Estimated by a model fitted to DFT

| crystal | method | remark | result |
|---|---|---|---|
| TiSi2 (021) (Cmcm) grown on tetragonal NbAs (103) | ML-r²SCAN+rVV10 | - | separation work 2.91 J m⁻² |
| hexagonal ScB2 (11-20) grown on hexagonal BN (0001) | ML-r²SCAN+rVV10 | this method failed a lab check: work of separation | separation work 0.46 J m⁻² |
| monoclinic CaGa4O7 (100) grown on monoclinic Ga2O3 (100) | ML-r²SCAN+rVV10 | - | separation work 1.41 J m⁻² |
| cubic Nb3Au (110) grown on tetragonal BaMoO4 (112) | ML-r²SCAN+rVV10 | this method failed a lab check: work of separation | separation work 2.05 J m⁻² |
| Immm V3B4(110) on P-3m1 Ti2O(01-11) | ML-r²SCAN+rVV10 | - | separation work 3.68 J m⁻² |
| Sc (0001) coating on N-terminated ε-Fe2N-type Ta2N (0001) | ML-r²SCAN+rVV10 | this method has passed no lab check, and failed one on pairs that react | ideal work of separation (W_sep) 4.46 J m⁻² |
| TiN(001) on MgTiO3(0001) (ilmenite structure) | ML-r²SCAN+rVV10 | this method failed a lab check: a work of adhesion's change between two substrates | ideal work of separation (W_sep) 0.93 J m⁻² |
| hexagonal NbN (10-11) grown on orthorhombic PtSi (101) | ML-r²SCAN+rVV10 | - | separation work 3.33 J m⁻² |
| orthorhombic TcP3 (100) grown on 6H SiC (10-10) | ML-r²SCAN+rVV10 | - | separation work 3.83 J m⁻² |
| cubic Al (100) grown on cubic Au (110) | ML-r²SCAN+rVV10 | - | separation work 2.81 J m⁻² |
| hexagonal Be (0001) grown on cubic Cu3Au (111) | ML-r²SCAN+rVV10 | - | separation work 3.2 J m⁻² |
| tetragonal AlInAs2 (001) [zincblende (100)] grown on tetragonal LaCuOS (001) | ML-r²SCAN+rVV10 | - | separation work 1.69 J m⁻² |
| cubic Co2MnSi (110) grown on cubic LaRh2 (110) | ML-r²SCAN+rVV10 | - | separation work 3.49 J m⁻² |
| cubic TiRe (110) grown on monoclinic Co2Al9 (101) | ML-r²SCAN+rVV10 | - | separation work 4.29 J m⁻² |
| Pnma Nb2C(100) on Fm-3m DyH2(110) | ML-r²SCAN+rVV10 | - | separation work 2.72 J m⁻² |
| hexagonal Cr2AlC (0001) grown on rhombohedral InGaZnO4 (11-20) | ML-r²SCAN+rVV10 | this method failed a lab check: work of separation | separation work 2.9 J m⁻² |